Properties predicted by machine learning for known or invented materials:

Calculations on amorphous Al90P6Ti4 oxide with ML-r²SCAN+rVV10 (remark: a learned potential made the glass) yield a modulus of elasticity of 151 GPa.

With ML-r²SCAN+rVV10, we obtain for amorphous Pd82Y12Al6 oxide (remark: a learned potential made the glass) a modulus of elasticity of 83 GPa.